Surrogate-model predictions

compound & theory & remark & work of separation [J/m2] \\
\hline
dicobalt silicide (001)/Hf$_3$Si$_2$(110) junction & surrogate r2SCAN+rVV10 & - & 5.1 \\
Pm-3m HfIr3(100) on P4/mmm NbRu(110) & surrogate r2SCAN+rVV10 & - & 6.7 \\
yttrium diboride (11$\bar{2}$0)/osmium diphosphide (101) junction & surrogate r2SCAN+rVV10 & this method failed a lab check: work of separation & 3.2 \\
cubic lanthanum(110)/lithium zinc nitride (100) junction & surrogate r2SCAN+rVV10 & this method failed a lab check: work of separation & 2.6 \\
LiGa(111)/TiTc(100) junction & surrogate r2SCAN+rVV10 & - & 2.5 \\
pentatitanium trisilicide (10$\bar{1}$0)/Ta$_2$Se(001) junction & surrogate r2SCAN+rVV10 & - & 2 \\
trititanium aluminide (0001)/divanadium carbide (010) junction & surrogate r2SCAN+rVV10 & - & 4.7 \\
aluminum antimonide (111)B/lead selenide (111) junction & surrogate r2SCAN+rVV10 & - & 1.1 \\
NbIr(101)/calcium carbonate (10$\bar{1}$4) junction & surrogate r2SCAN+rVV10 & this method failed a lab check: work of separation & 1.1 \\
Cr$_5$B$_3$(001)/CZTS(001) junction & surrogate r2SCAN+rVV10 & this method failed a lab check: work of separation & 3.8 \\
dihafnium silicide (001)/rubidium iodate (11$\bar{2}$0) junction & surrogate r2SCAN+rVV10 & this method failed a lab check: work of separation & 6.1 \\
gallium phosphide (110)/AlGaAs$_2$(100) [zincblende (110)] junction & surrogate r2SCAN+rVV10 & - & 2.1 \\
C2/m Hf2Te(001) on P63/mmc La(0001) & surrogate r2SCAN+rVV10 & - & 1.6 \\
cobalt aluminide (110) on top of molybdenum monoboride (110) & surrogate r2SCAN+rVV10 & this method has passed no lab check, and failed one on pairs that react & 4 \\
YPt$_2$(100)/rubidium selenide (110) junction & surrogate r2SCAN+rVV10 & this method failed a lab check: work of separation & 1.2 \\
aluminum phosphide (100)/lithium chloride (100) junction & surrogate r2SCAN+rVV10 & - & 0.5 \\
α-W(111)/zinc metatitanate (0001) junction & surrogate r2SCAN+rVV10 & this method failed a lab check: work of separation & 2.3 \\
indium phosphide (111)B/Ge$_2$As$_2$Te$_5$(0001) junction & surrogate r2SCAN+rVV10 & - & 0.5 \\
R-3m Y2C(0001) on Fm-3m CoSi2(111) & surrogate r2SCAN+rVV10 & - & 3.8 \\
rhenium(0001)/tetragonal yttrium disilicide (101) junction & surrogate r2SCAN+rVV10 & - & 3.7 \\
I4/mcm Cr5B3(112) on Fm-3m La(111) & surrogate r2SCAN+rVV10 & - & 3.5 \\
yttrium(0001) on top of lithium phosphate (010) & surrogate r2SCAN+rVV10 & this method failed a lab check: a work of adhesion's change between two substrates & 0.8 \\
Pt$_2$Ge(10$\bar{1}$1)/divanadium carbide (111) junction & surrogate r2SCAN+rVV10 & - & 4.4 \\
P4/mmm FePt(101) on I4/mmm TiH2(112) & surrogate r2SCAN+rVV10 & - & 2.8 \\
V$_6$Si$_5$(011)/yttrium monosilicide (010) junction & surrogate r2SCAN+rVV10 & - & 2.5 \\
LaNi$_2$(100)/SrNbO$_3$(101) junction & surrogate r2SCAN+rVV10 & - & 2.1 \\
silver(111) on top of TaN-terminated ε-TaN-type tantalum nitride (11$\bar{2}$1) & surrogate r2SCAN+rVV10 & this method has passed no lab check, and failed one on pairs that react & 2 \\
barium tritelluride (101)/barium chloride (001) junction & surrogate r2SCAN+rVV10 & - & 0.5 \\
aluminum(100)/tantalum diboride (10$\bar{1}$2) junction & surrogate r2SCAN+rVV10 & - & 3.1 \\
dititanium carbide (100)/zinc diselenide (100) junction & surrogate r2SCAN+rVV10 & this method failed a lab check: work of separation & 2.9 \\
hafnium nitride (100)/lithium antimonide (100) junction & surrogate r2SCAN+rVV10 & this method failed a lab check: work of separation & 1.5 \\
Fm-3m ErSb(100) on Fd-3m PrPt2(100) & surrogate r2SCAN+rVV10 & - & 1.9 \\